crystal & symmetry & functional & vibrational contribution to the free energy at 200 K [meV atom⁻¹] \\
\hline
KRbGeSe$_3$ & #2 & ML-r2SCAN+rVV10 & -15.6 \\
Hg$_3$Sr$_6$SbAs$_3$P$_2$ & #9 & ML-r2SCAN+rVV10 & -14.2 \\
FeSnP & #189 & ML-r2SCAN & 16.0 \\
Ac$_4$Ge$_2$O & #139 & ML-r2SCAN & -21.8 \\
In$_7$ScSr$_4$O$_{16}$ & #147 & ML-r2SCAN+rVV10 & 42.6 \\
LiBi2RuO6 & R3 & ML-r2SCAN & 41.7 \\
Sn$_3$Ba$_2$SeF$_{20}$ & #2 & ML-r2SCAN+rVV10 & 32.0 \\
ScCuZrS4 & I222 & ML-r2SCAN & 20.8 \\